Rough figures, taken from calculations and perturbed at random

SiC in F-43m, Cl migration by the interstitial mechanism, 3C, charge -1 | approximate r2SCAN (remark: At the lowest form or the saddle a carrier is only weakly bound, and spreads over much of the supercell) | migration barrier (in all three dimensions) 1.33 eV